Estimates for ideal, clean interfaces

| crystal | functional | remark | W_sep [J m-2] |
|---|---|---|---|
| Pm-3m TiTc(111) on F-43m AlP(111)B | ML-predicted r2SCAN+rVV10 | this method failed a lab check: work of separation | 3.85 |